{"compound": "Hg₃In₆Cd₂Sb₄Te₂₀", "space_group": "P-1, no. 2", "method": "ML-r2SCAN+rVV10", "modulus of elasticity in shear [GPa]": 12.2}
{"compound": "PdTi₁₁P₈", "space_group": "Pbam, no. 55", "method": "ML-r²SCAN", "modulus of elasticity in shear [GPa]": 83}
{"compound": "Zn₃Mn", "space_group": "P6₃/mmc, no. 194", "method": "ML-r²SCAN", "modulus of elasticity in shear [GPa]": 46.3}
{"compound": "Cu₇SrB₁₆O₃₂", "space_group": "C2, no. 5", "method": "ML-r2SCAN+U", "modulus of elasticity in shear [GPa]": 79}